Machine-learning estimates, not calculations

{"compound": "ordered Hf0.5Zr0.5O2", "space_group": "#7", "system": "Ga_Zr-Li_Zr complex, ordered alloy structure", "method": "ML-estimated HSE06 hybrid DFT", "remark": "shallow levels aren't counted", "charge-state transition level (0/-1) referenced to the VBM [eV]": 1.11}
{"compound": "MgO (magnesium oxide)", "system": "As_O-B_Mg complex", "method": "ML-estimated HSE06 hybrid DFT", "remark": "shallow levels aren't counted", "charge-state transition level (+6/+4) referenced to the VBM [eV]": 0.2}
{"compound": "wurtzite AlN", "space_group": "P63mc", "system": "Mg on Al's site next to Se on N's site", "method": "ML-predicted HSE06 hybrid DFT", "remark": "shallow levels aren't counted", "charge-state transition level (+3/+2) referenced to the VBM [eV]": 0.48}
{"compound": "h-BN", "space_group": "P63/mmc", "system": "Br on N's site next to Mg on B's site", "method": "ML-HSE06 hybrid DFT", "remark": "shallow levels aren't counted", "charge-state transition level (+1/-1) referenced to the VBM [eV]": 4.49}
{"compound": "α-quartz silica", "space_group": "#154", "system": "As_Si-Li_Si complex", "method": "ML-estimated HSE06 hybrid DFT", "remark": "shallow levels aren't counted", "charge-state transition level (+2/+1) referenced to the VBM [eV]": 0.43}
{"compound": "HfO2", "space_group": "Pca21", "system": "Cd on Hf's site next to Si on O's site", "method": "ML-predicted HSE06 hybrid DFT", "remark": "shallow levels aren't counted", "charge-state transition level (+4/+2) referenced to the VBM [eV]": 2.61}
{"compound": "Si (silicon)", "system": "Ag_Si-Cl_i complex", "method": "surrogate HSE06 hybrid DFT", "remark": "shallow levels aren't counted", "charge-state transition level (+1/0) referenced to the VBM [eV]": 0.38}
{"compound": "4H-silicon carbide", "system": "S_C-Sb_C complex", "method": "ML-predicted HSE06 hybrid DFT", "remark": "shallow levels aren't counted", "charge-state transition level (+2/+1) referenced to the VBM [eV]": 2.27}
{"compound": "rutile TiO2", "space_group": "P42/mnm", "system": "C on O's site next to Te on O's site", "method": "ML-estimated HSE06 hybrid DFT", "remark": "shallow levels aren't counted", "charge-state transition level (+2/0) referenced to the VBM [eV]": 2.61}
{"compound": "beta-gallium oxide", "system": "C_O-Sc_Ga complex", "method": "surrogate HSE06 hybrid DFT", "remark": "shallow levels aren't counted", "charge-state transition level (0/-1) referenced to the VBM [eV]": 3.7}
{"compound": "monoclinic zirconia", "system": "Cl_O-C_i complex", "method": "estimated HSE06 hybrid DFT", "remark": "shallow levels aren't counted", "charge-state transition level (-2/-3) referenced to the VBM [eV]": 5.18}
{"compound": "theta-Al2O3", "space_group": "C2/m", "system": "Al on O's site next to C on Al's site", "method": "ML-HSE06 hybrid DFT", "remark": "shallow levels aren't counted", "charge-state transition level (+4/+2) referenced to the VBM [eV]": 2.61}
{"compound": "cubic diamond (carbon)", "system": "complex formed by vanadium at a substitutional site and Cr in an interstitial position", "method": "estimated HSE06 hybrid DFT", "remark": "shallow levels aren't counted", "charge-state transition level (0/-1) referenced to the VBM [eV]": 4.61}
{"compound": "bixbyite In2O3", "space_group": "Ia-3", "system": "Mo on In's site next to interstitial C", "method": "ML-predicted HSE06 hybrid DFT", "remark": "shallow levels aren't counted", "charge-state transition level (+3/+2) referenced to the VBM [eV]": 1.61}
{"compound": "beta-silicon nitride", "space_group": "#176", "system": "Al_Si-La_Si complex", "method": "estimated HSE06 hybrid DFT", "remark": "shallow levels aren't counted", "charge-state transition level (+1/0) referenced to the VBM [eV]": 0.35}